Estimates, from a fitted model

Table. ML-estimated band gap [electron-volts].
SrSb is 0.45
Ar0.75As0.25 is 4.35
Cu0.11Ga1.89S2.7 is 2.59
Cs2NaCuF6 is 2.96
Zn0.52Cu2SnHg0.48S4 is 1.12
RbTmSe2 is 3.19
KLi11V4O16 is 3.77
CaRu0.75Si0.25O3 is 0.53
In0.18B0.82N is 4.04
ZnCr2Se3.3O0.7 is 1.37
CsSc(SO3)2 is 5.46
TlEuPS4 is 2.20
C4H2OTe is 1.86
Sn0.5Ge0.5O2 is 3.98
TbLu2FeO6 is 2.29
ErFe2.1Al0.9B4O12 is 2.67
KTe8Sb5 is 0.44
Tl2FeO4 is 1.87
Ba4Ga2Te2O5 is 2.18
Rb2AgBr2I is 3.35
Lu0.89Er0.11VO4 is 3.73
H2O12Te3Ti is 3.29
GeP2Se3O3 is 3.02
TaCl3O is 3.78
CaBi2Ti3O10 is 3.31
SnH8Br1.2N2Cl4.8 is 3.47
Y3GaNiSe7 is 1.28
RbNbS2O7 is 3.77
CuReCl4 is 1.97
Cr1.85Cu0.15S2.95 is 0.97
GaCu0.95Ag0.05S2 is 2.46
Cs8Sn4Br21Cl3 is 3.04